formula & symmetry & case & method & remark & result \\
\hline
Rh$_{7}$Mn$_{9}$Li$_{7}$O$_{32}$ & P1 & - & ML-r²SCAN+U & without LO-TO splitting & maximum zone-center phonon frequency (no LO-TO splitting) 684 cm⁻¹ \\
Rh$_{5}$MgY$_{4}$ & P4/mmm & - & ML-DFT (r2SCAN) & - & Drude plasma energy ħΩ_p 4.36 eV \\
Pd$_{5}$B$_{2}$ contact on GaN(000$\bar{1}$) & - & - & ML-DFT (r2SCAN) & - & areal energy density of the interface 1.38 J/m^2 \\
vanadium & Im$\bar{3}$m & dilute-limit Cu incorporation & ML-DFT (r2SCAN) & - & heat of solution ΔH$_{sol}$ from the pure element 0.25 eV \\
ZrBi on GaN(10-10) & - & - & ML-DFT (r2SCAN) & - & areal energy density of the interface 0.03 J/m^2 \\
Y$_{2}$Au contact on Si(001) & - & - & ML-r²SCAN with HSE06 band edges & this method failed a lab check & φ$_{Bn}$ 0.07 eV \\
silicon strontium magnesium oxynitride glass (Si$_{0.66}$Sr$_{0.27}$Mg$_{0.07}$O$_{1.01}$N$_{0.433}$) & - & - & ML-r²SCAN+rVV10 & a learned potential made the glass & Young's modulus 92 GPa \\
K2Ca2NpO6 & C2/m & (10-1) surface & ML-DFT (r2SCAN) & - & ionization potential (IP) 3.71 eV \\
MnZn$_{4}$S$_{5}$ & I$\bar{4}$ & - & ML-r²SCAN+rVV10 & without LO-TO splitting & maximum zone-center phonon frequency (no LO-TO splitting) 324 cm⁻¹ \\
boron aluminum oxynitride glass (B$_{0.65}$Al$_{0.35}$O$_{1.036}$N$_{0.309}$) & - & - & ML-DFT (r2SCAN) & a learned potential made the glass & static dielectric constant ε$_{0}$ 5.69 \\
PbCaTl$_{2}$F$_{8}$ & I$\bar{4}$ & - & ML-DFT (r2SCAN) & - & effective mass of electrons 1.79 m0 \\
amorphous La39Y31Si23Mg7 oxide & - & - & ML-hybrid DFT (HSE06) & a learned potential made the glass & estimated electronic band gap taking tail states into account 5.28 eV \\